Machine-learning estimates, not calculations

## rutile SnO2 (space group P42/mnm), tin vacancy beside an Ag_Sn substitution
surrogate HSE06 results
binding energy (positive if they attract) (Ag_Sn(+1) + v_Sn(0) + h⁺ → Ag_Sn–v_Sn(+2)): 2.37 eV

## diamond cubic Si (space group Fd-3m), nearest-neighbour pair of substitutional Mg on the Si site and Se occupying one Si site
ML-estimated HSE06 results
binding energy (positive if they attract) (Fermi level at mid-gap): 2.58 eV

## monoclinic HfO2 (space group P21/c), first-neighbour pair formed by one Te atom in place of a host O atom and the Sn_Hf substitutional defect
estimated HSE06 results
binding energy of the pair in charge state 0: 0.78 eV

## 3C-SiC, first-neighbour pair formed by one Cr atom in an interstitial position and the P-on-C substitution
ML-predicted HSE06 results
binding energy with pair and constituents neutral: 0.2 eV

## wurtzite ZnO (space group P63mc), K on Zn's site next to interstitial H
surrogate HSE06 results
neutral-state association energy: 3.58 eV

## α-Al2O3 (space group R-3c), extra H atom between lattice sites next to substitutional Te on the O site
surrogate HSE06 results
binding energy (positive if they attract) (Te_O(0) + H_i(+1) → Te_O–H_i(+1)): 0.72 eV

## zinc-blende AlAs, complex of carbon at an arsenic site and zinc in place of one aluminum atom
ML-estimated HSE06 results
binding energy of the -2 complex: -0.5 eV

## wurtzite AlN (space group P63mc), Be on Al's site next to interstitial Cr
estimated HSE06 results
binding energy (positive if they attract) (Fermi level at the valence band's top): 1.7 eV

## wurtzite GaN (space group P63mc), complex of boron at a gallium site and a cobalt atom at an interstitial site
ML-estimated HSE06 results
association energy for B_Ga(0) + Co_i(+2) → B_Ga–Co_i(+2): 0.95 eV

## zinc-blende InP (space group F-43m), Lu on In's site next to a vacancy of In
surrogate HSE06 results
binding energy (positive if they attract) (between neutral defects): 0.2 eV

## anatase (TiO2), nearest-neighbor pair of interstitial Na and a Sb_Ti substitution
estimated HSE06 results
charge-neutral pair binding energy: -0.09 eV

## InGaZnO4 (space group P2/m), F_O substitution next to Mn in place of one In atom, an ordered alloy
ML-HSE06 results
binding energy for F_O(+1) + Mn_In(0) → F_O–Mn_In(+1): 0.14 eV